These calculated values have been blurred a little, so none is exact.

Property: binding energy (positive if they attract) (between neutral defects); system: C on B's site next to C on B's site in h-BN (P63/mmc); approximate HSE06 value: 0.3 eV.
Going by approximate HSE06, the binding energy (positive if they attract) (between neutral defects) for an oxygen–aluminum divacancy in alpha-Al2O3 (#167) (remark: v_Al can rearrange into a lower defect) should be about 7.87 eV.
In this work, the binding energy (positive if they attract) (between neutral defects) for N on O's site next to interstitial F in monoclinic HfO2 (P21/c) (remark: N_O–F_i(0) can rearrange into a lower defect; N_O–F_i can rearrange into a lower defect; the host may rearrange around F_i(0); F_i can rearrange into a lower defect) at the approximate HSE06 level is 2.23 eV.
For reference, the approximate HSE06 binding energy (positive if they attract) (between neutral defects) for a defect pair of an interstitial hydrogen atom and a vacancy on the nitrogen sublattice in β-Si3N4 (remark: the host may rearrange around v_N–H_i(0)) is about 3.44 eV.
Using approximate HSE06, we find that the binding energy (positive if they attract) (between neutral defects) for a defect pair of a silicon atom occupying a hafnium lattice site and a lutetium atom occupying a hafnium lattice site in monoclinic HfO2 (#14) is 0.86 eV.
We consider a defect pair of a magnesium atom occupying an indium lattice site and a magnesium atom occupying an indium lattice site in cubic In2O3, for which the approximate HSE06 binding energy (positive if they attract) (between neutral defects) is 1.59 eV.
Approximate HSE06 puts the binding energy (positive if they attract) (between neutral defects) for F on O's site next to F on O's site in HfZrO4 (Pc, an ordered alloy) at -0.03 eV.
When Al on Zn's site next to interstitial F in InGaZnO4 (P2/m, an ordered alloy) (remark: F_i can rearrange into a lower defect) is treated with approximate HSE06, the binding energy (positive if they attract) (between neutral defects) is 2.97 eV.
This section concerns a defect pair of a zirconium atom occupying a gallium lattice site and a carbon atom occupying an oxygen lattice site in monoclinic Ga2O3, whose binding energy (positive if they attract) (between neutral defects) in approximate HSE06 is about 0.91 eV.
Evaluating the binding energy (positive if they attract) (between neutral defects) for Zn on Ga's site next to Zr on Ga's site in β-Ga2O3 (C2/m) with approximate HSE06 gives about 3.9 eV.
If you need the binding energy (positive if they attract) (between neutral defects) for a defect pair of a vacancy on the zinc sublattice and a hafnium atom occupying an indium lattice site in monoclinic InGaZnO4 (#10, an ordered alloy) (remark: the host may rearrange around v_Zn(0)), approximate HSE06 gives 2.6 eV.
